# Predictions of a model fitted to DFT (not simulated directly)

With ML-r2SCAN+rVV10, we obtain for Ti-Ba-Zr-Nb-O glass (cation ratio Ti:Ba:Zr:Nb = 43:29:15:13) (remark: a learned potential made the glass) a formation energy of -3.37 eV/atom.